Properties predicted by machine learning for known or invented materials.

ML-r2SCAN+rVV10 gives Amm2 BaTiO3(100) on P21/c La2Si2O7(001) (remark: this method failed a lab check) a work of separation of 1.3 J/m².

ML-r2SCAN+rVV10 predicts that amorphous B59C35N6 at 2.505 g/cm³ (remark: a learned potential made the glass) has a ΔE_f of 0.2 eV/atom.

ML-r2SCAN+U gives the (11-1) surface of Fe5O2(PO4)2 (space group P-1) a γ_surf of 0.6 J/m².

ML-r2SCAN predicts that the (041) surface of SrZnPu2N4 (space group Cmcm) has a WF of 3.0 eV.

ML-r2SCAN with HSE06's shift gives a-Ti₀.₄₂Si₀.₄Zr₀.₁₈O₂ (remark: a learned potential made the glass; this method failed a lab check) an estimated E_g (Tauc) of 4.4 eV.

ML-RPBE gives the (0001) surface of Bi3InSe6 (space group P-3m1) a H adsorption energy (RPBE) of 1.1 eV.

ML-r2SCAN with HSE06 band edges predicts that a N-site vacancy in Au₃Ge₆N₇ (space group #5) (remark: further charges may be stable) has a donor level (+/0) above E_v of 0.8 eV.

ML-r2SCAN gives Fe2Al9 (space group P21/c) a Drude plasma frequency of 2.1 eV.

ML-r2SCAN with hybrid band edges predicts that a-La₀.₆Nb₀.₄O₁.₉ on top of 4H-SiC (remark: a learned potential made the glass; this method failed a lab check) has a conduction band offset (La₀.₆Nb₀.₄O₁.₉ minus 4H-SiC) of 0.0 eV.

ML-r2SCAN with HSE06's shift gives amorphous Ni66Si34 oxynitride with 7% N (remark: a learned potential made the glass; this method failed a lab check) an estimated E_g (Tauc) of 4.4 eV.

ML-r2SCAN predicts that largely disordered AgPb on an a-Al₂O₃ substrate (remark: a learned potential made the glass; this method failed a lab check) has a WF_eff of 4.0 eV.

ML-HSE06 gives BaPtTeO6 (space group P-31c) an estimated bandgap energy of 4.0 eV.